- trigonal Ta$_2$CoCa$_3$O$_9$ (No. 164): ML-r2SCAN+U (remark: without LO-TO splitting) highest-frequency Γ mode without LO–TO splitting 884 1/cm
- WC/CdTe(001): ML-r2SCAN interfacial energy 2.64 J/m2
- monoclinic AlK$_2$RbF$_6$ (No. 14): ML-r2SCAN shear modulus 16.1 GPa
- junction between SrSnO$_3$ and K$_{0.5}$Na$_{0.5}$Ta$_{0.5}$Nb$_{0.5}$O$_3$, strained to SmScO$_3$ (001): an ML model of a dielectric-dependent hybrid + spin-orbit coupling (remark: this method failed a lab check) VBM of SrSnO$_3$ relative to K$_{0.5}$Na$_{0.5}$Ta$_{0.5}$Nb$_{0.5}$O$_3$ -0.61 eV
- amorphous Si$_{22.1}$B$_{14.7}$O$_{56.8}$N$_{6.3}$: ML-r2SCAN (remark: a learned potential made the glass) static dielectric constant 3.88
- Cu5NiSn (P21/m): ML-r2SCAN electron-phonon resistivity at 300 K 7.0 μΩ cm
- trigonal Pt$_4$Cu$_9$Ga$_{12}$Y$_7$Ca$_2$ (No. 156), (11$\bar{2}$0) face: ML-r2SCAN work function φ 3.78 eV
- ThTe$_2$I$_2$ homobilayer: ML-r2SCAN+rVV10 (remark: this method failed a lab check) interfacial work of separation 0.214 J/m2
- Be on CdS(10-10): ML-r2SCAN interfacial energy 1.11 J/m2
- orthorhombic PtSi(100)/tetragonal GeO$_2$(100) Schottky contact, fit 2: ML-r2SCAN+rVV10 with HSE06 band edges (remark: this method failed a lab check) Schottky barrier Φ$_n$ 0.02 eV
- monoclinic Zn$_2$HgSe$_3$ (No. 9), (1 0 $\bar{1}$) face, from the bulk band edges: ML-HSE06 VBM depth below vacuum 6.04 eV
- fcc Sc, single silicon impurity atom: ML-r2SCAN solution energy E$_{sol}$ (elemental solute reference) -1.42 eV
- hexagonal NbSi$_2$ (No. 180), silicon hopping between interstitial positions, path: the easiest: ML-r2SCAN on a learned potential's paths migration energy barrier 0.54 eV
- orthorhombic Ir$_6$Fe$_5$V (No. 71): ML-r2SCAN predicted bandgap energy 0.00 eV
- tetragonal Cd$_3$Na$_7$O$_2$ (No. 119), (1 1 2) face: ML-r2SCAN work function φ 2.38 eV
- cubic Co$_3$Ca$_{13}$O$_{16}$ (No. 221): ML-HSE06 heat of formation -2.68 eV per atom
- triclinic Al$_3$Ga$_4$TlI$_{16}$ (No. 2): ML-r2SCAN electron effective mass 1.36 mₑ
- CaAu6Zn4 (P-6m2): ML-r2SCAN bulk modulus 106 GPa
- cubic SnCa$_2$S$_4$ (No. 227), (1 0 0) face: ML-r2SCAN+rVV10 γ$_{surf}$ 0.62 J/m2
- a-ErNbO4/4H-SiC stack: ML-r2SCAN with hybrid band edges (remark: a learned potential made the glass; this method failed a lab check; 4f levels left out) electron injection barrier -0.24 eV
- amorphous Te58As24Se18: ML-r2SCAN+rVV10 (remark: a learned potential made the glass) Young's modulus 18.0 GPa
- monoclinic BiNa$_5$O$_5$ (No. 12), antisite bismuth on the sodium sublattice (BiNa): ML-r2SCAN with HSE06 band edges (remark: further charges may be stable) (+1/0) defect level above the top of the valence band 2.28 eV
- rhombohedral NbTaNa$_2$O$_6$ (No. 146), (01$\bar{1}$2) face: ML-r2SCAN γ$_{surf}$ 0.97 J/m2
- tetragonal Au$_4$Cu$_2$Ca (No. 139): ML-r2SCAN bulk modulus 114 GPa
- tetragonal Ga$_2$InCa$_3$ (No. 123): ML-r2SCAN bulk modulus 39.8 GPa
- hexagonal ScB$_2$ (No. 191), boron diffusion via vacancies, path: the easiest: ML-r2SCAN on a learned potential's paths migration energy barrier 2.28 eV
- monoclinic SnHfSi$_2$O$_7$ (No. 5): ML-r2SCAN (remark: without LO-TO splitting) highest-frequency Γ mode without LO–TO splitting 1033 1/cm
- junction between GaAs and In$_{0.5625}$Ga$_{0.4375}$As$_{0.75}$Sb$_{0.25}$, strained to InAs (001): ML-HSE06 + spin-orbit coupling (remark: this method failed a lab check) VBM of GaAs relative to In$_{0.5625}$Ga$_{0.4375}$As$_{0.75}$Sb$_{0.25}$ 0.07 eV
- Hf$_5$Si$_3$/Si(100): ML-r2SCAN with HSE06 band edges (remark: this method failed a lab check) Schottky barrier Φ$_n$ 0.30 eV
- cubic SnCrZr$_2$ (No. 225), (1 1 1) face: ML-r2SCAN γ$_{surf}$ 1.56 J/m2
- tetragonal Cd$_2$Pd$_2$Ba (No. 139): ML-PBEsol bulk modulus 67 GPa
- triclinic P$_{16}$H$_{15}$N$_5$O (No. 2): ML-r2SCAN+rVV10 electron effective mass 3.5 mₑ